- Br9Nb2Rb5S4 [Immm, orthorhombic], (0 1 2) surface plane: ML-r2SCAN+rVV10 surface formation energy 0.2 J/m2
- amorphous GeSbSe (atomic ratio Ge:Sb:Se = 5:18:77): ML-r2SCAN+D3 (remark: a learned potential made the glass) predicted band gap excluding tail states 1.2 eV
- K6CdP2Te [R-3m], As on P's site, in the growth that favours it most: ML-r2SCAN+rVV10 with HSE06 band edges (remark: further charges may be stable) energy of defect formation with the Fermi level at the gap centre 0.0 eV
- amorphous GaGeSeS (atomic ratio Ga:Ge:Se:S = 9:23:17:51): an ML model of a learned potential mass density (ρ) 3.0 g/cm³